{"compound": "MgP2", "space_group": "P43212", "system": "O on P's site", "method": "ML-DFT-HSE06", "remark": "further charges may be stable", "(1+/0) donor level above the valence band [eV]": 1.09}
{"compound": "non-crystalline hafnium silicon bismuth oxide (Hf0.65Si0.28Bi0.07O1.965)", "method": "ML-r2SCAN with HSE06's shift", "remark": "a learned potential made the glass; this method failed a lab check", "predicted Tauc gap [eV]": 5.02}